Machine-learning estimates, not calculations

{"compound": "rhombohedral YOF", "system": "interstitial Nb atoms with charge +2", "method": "ML-estimated r2SCAN", "energy barrier for diffusion (excluding formation) [eV]": 2.14}
{"compound": "HfSiO4", "space_group": "I41/amd", "system": "In substituting for Si immediately neighbouring the C-on-Si substitution", "method": "ML-HSE06", "binding energy of the complex formed via C_Si(-2) + In_Si(-1) → C_Si–In_Si(-3) [eV]": -0.02}
{"compound": "wurtzite GaN", "space_group": "P63mc", "system": "one Mg atom in place of a host Ga atom next to a vacant Ga site", "method": "estimated HSE06", "stabilization energy of the pair in Mg_Ga(0) + v_Ga(+1) → Mg_Ga–v_Ga(+1) [eV]": 1.01}
{"compound": "HfZrO4", "space_group": "Pc", "system": "Fe_Hf-Sr_Hf pair, an ordered alloy", "method": "ML-estimated HSE06", "binding energy of the complex formed via Fe_Hf(-1) + Sr_Hf(0) → Fe_Hf–Sr_Hf(-1) [eV]": 0.81}
{"compound": "wurtzite ZnO", "system": "nearest-neighbor pair of a H_i interstitial and Sc on the Zn site", "method": "estimated HSE06", "remark": "shallow levels aren't counted", "E(+2/0) − E_VBM [eV]": 2.5}
{"compound": "monoclinic HfO2", "system": "Ba_Hf-Cd_Hf pair", "method": "ML-predicted HSE06", "remark": "shallow levels aren't counted", "transition level for -1/-2 relative to the VBM [eV]": 1.16}
{"compound": "monoclinic ZrO2", "space_group": "P21/c", "system": "complex of an O vacancy and a C interstitial", "method": "surrogate HSE06", "remark": "shallow levels aren't counted", "energy of the +2/0 transition above the valence band top [eV]": 2.79}
{"compound": "diamond cubic Si", "space_group": "Fd-3m", "system": "first-neighbour pair formed by a single Te atom replacing Si and the Na_i defect", "method": "ML-HSE06", "remark": "shallow levels aren't counted", "depth of the +3/+2 level below the CBM [eV]": 0.91}